Machine-learning estimates, not calculations

Task: estimate the ML-r2SCAN+rVV10 result for the WSi2(101)/Cu(111) interface (remark: this method has passed no lab check, and failed one on pairs that react).
Answer: interfacial cleavage energy 3.4 J/m^2

Q: What does ML-r2SCAN+rVV10 give for a film of MoSi2(101) on HfS2(0001) (remark: this method failed a lab check: work of separation)?
A: The work of separation (WoS) is 0.4 J/m^2.

Task: estimate the ML-r2SCAN+rVV10 result for a film of CrB4(101) on HoMg(100).
Answer: work of separation (WoS) 3.8 J/m^2

Task: estimate the ML-r2SCAN+rVV10 result for R-3 MgTiO3(0001) on Pnma MgB4(100).
Answer: work of separation (WoS) 1.4 J/m^2

Task: estimate the ML-r2SCAN+rVV10 result for I4/mmm Pa(110) on Fm-3m PtIn2(111).
Answer: work of separation (WoS) 2.6 J/m^2

Q: What does ML-r2SCAN+rVV10 give for a film of WC(10-10) on Pt2B(10-10)?
A: The work of separation (WoS) is 3.8 J/m^2.

Task: estimate the ML-r2SCAN+rVV10 result for a film of Ga(111) on MgO(100) (remark: this method failed a lab check: work of separation).
Answer: work of separation (WoS) 0.6 J/m^2

Task: estimate the ML-r2SCAN+rVV10 result for a film of SrHg(110) on KNbO3(100) (remark: this method failed a lab check: work of separation).
Answer: work of separation (WoS) 1.1 J/m^2

Q: What does ML-r2SCAN+rVV10 give for a film of In6WO12(12-3-1) on ZnF2(110)?
A: The work of separation (WoS) is 1.1 J/m^2.

Task: estimate the ML-r2SCAN+rVV10 result for Pnma Ni2Ge(100) on R-3c Fe2O3(01-12) (remark: this method failed a lab check: work of separation).
Answer: work of separation (WoS) 1.6 J/m^2

Task: estimate the ML-r2SCAN+rVV10 result for a film of SrNiF6(11-20) on OsSb2(010).
Answer: work of separation (WoS) 1.7 J/m^2

Task: estimate the ML-r2SCAN+rVV10 result for a film of Ta5Si3(110) on Cu(111).
Answer: work of separation (WoS) 3.7 J/m^2

Task: estimate the ML-r2SCAN+rVV10 result for a film of ScNi2(100) on BeSiN2(010) (remark: this method failed a lab check: work of separation).
Answer: work of separation (WoS) 3.1 J/m^2

Q: What does ML-r2SCAN+rVV10 give for a film of Gd2BiO2(001) on HoTl(111)?
A: The work of separation (WoS) is 2.3 J/m^2.

Q: What does ML-r2SCAN+rVV10 give for a film of Fe(110) on Nb3Au(111)?
A: The work of separation (WoS) is 4.2 J/m^2.

Q: What does ML-r2SCAN+rVV10 give for Pm-3m SmRh(111) on Pm-3m Sc3InN(111)?
A: The work of separation (WoS) is 3.1 J/m^2.